formula, symmetry, system, theory, remark, result
"junction between AlxGa1−xAs (x = 0.75) and InxGa1−xP (x = 0.625), pseudomorphic on GaAs(001)", -, -, ML-HSE06 + spin-orbit coupling, this method failed a lab check, barrier height for electrons going from Al0.75Ga0.25As to In0.625Ga0.375P -0.23 eV
triclinic La2Ga2Bi7TeO19, "P-1, No. 2", "Ga and Te on each other's sites, charge: 0", ML-r2SCAN meta-GGA, -, formation energy of a close antisite pair 0.31 eV